Machine-learning estimates, not calculations

{"compound": "orthorhombic ScSi (010)/hexagonal Ti5Si3 (0001)", "method": "ML-estimated r2SCAN+rVV10", "separation work [J/m^2]": 2.5}
{"compound": "fcc Au (100)/tetragonal Y2BiO2 (101)", "method": "ML-estimated r2SCAN+rVV10", "separation work [J/m^2]": 1.4}
{"compound": "cubic Mo3Si (110)/cubic BaZrO3 (110)", "method": "ML-estimated r2SCAN+rVV10", "remark": "this method failed a lab check: work of separation", "separation work [J/m^2]": 1.9}
{"compound": "P63/mmc MnBi(10-10) on P3121 B2O3(01-11)", "method": "ML-estimated r2SCAN+rVV10", "remark": "this method failed a lab check: work of separation", "separation work [J/m^2]": 0.2}
{"compound": "Im-3m Nb(110) on Cmcm AgCuS(110)", "method": "ML-estimated r2SCAN+rVV10", "remark": "this method failed a lab check: work of separation", "separation work [J/m^2]": 2.9}
{"compound": "tetragonal MoSi2 (101)/β-BeO2H2 (001)", "method": "ML-estimated r2SCAN+rVV10", "remark": "this method failed a lab check: work of separation", "separation work [J/m^2]": 0.5}
{"compound": "tetragonal CuAl2 (110)/orthorhombic ZrSi (111)", "method": "ML-estimated r2SCAN+rVV10", "separation work [J/m^2]": 2.2}
{"compound": "TiAl (101)/α-silicon nitride-type Si3N4 (10−10) interface", "method": "ML-estimated r2SCAN+rVV10", "remark": "this method failed its lab check", "ideal work of separation (W_sep) [J/m^2]": 3}
{"compound": "cubic CdF2 (110)/orthorhombic La2TiO5 (001)", "method": "ML-estimated r2SCAN+rVV10", "separation work [J/m^2]": 2}
{"compound": "hexagonal BaNiO3 (10-10)/SiC (110) [F-43m]", "method": "ML-estimated r2SCAN+rVV10", "separation work [J/m^2]": 0.5}
{"compound": "trigonal SnS2 (0001)/orthorhombic InVO4 (010)", "method": "ML-estimated r2SCAN+rVV10", "separation work [J/m^2]": 0.2}
{"compound": "I4/mmm TaNi2(001) on Pm-3m TiTc(111)", "method": "ML-estimated r2SCAN+rVV10", "separation work [J/m^2]": 4.7}
{"compound": "hexagonal Co (0001)/hexagonal Ru7B3 (11-20)", "method": "ML-estimated r2SCAN+rVV10", "separation work [J/m^2]": 4.7}
{"compound": "tetragonal HfH2 (112)/hexagonal Ru (0001)", "method": "ML-estimated r2SCAN+rVV10", "separation work [J/m^2]": 3.6}
{"compound": "I-42m Cu2ZnSiTe4(110) on Fm-3m PbSe(110)", "method": "ML-estimated r2SCAN+rVV10", "separation work [J/m^2]": 0.6}
{"compound": "P63/mmc Hf3Al3C5(0001) on Fddd Ag2SO4(001)", "method": "ML-estimated r2SCAN+rVV10", "remark": "this method failed a lab check: work of separation", "separation work [J/m^2]": 2.6}